Estimates, from a fitted model

# ML-estimated average atomic volume [Å³]; ML-estimated Debye temperature Θ_D [kelvins]
FeGe6H4SClO2 17.18, 266
Hf3AlNa2HO9 11.58, 460
K2NaSc0.987Ni0.013F6 15.11, 409
BaP2H12CCl2O11 11.26, 314
K2CdSiO4 15.53, 345
In5Yb3S12 22.8, 253
RuY2B6 10.75, 739
Ti3Al3K4ITe12 33.1, 152